Estimated by a model fitted to DFT

At the surrogate HSE level, a rhenium-on-aluminum substitution paired with interstitial aluminum in alpha-Al₂O₃ in R3̄c (remark: shallow levels aren't counted) shows a (3+/4+) defect level above the top of the valence band of 2.74 eV.
According to ML-HSE, Cr migration by the interstitial mechanism in HfO2 in Pca21 (polar orthorhombic, charge +2) has a migration barrier of 2.73 eV.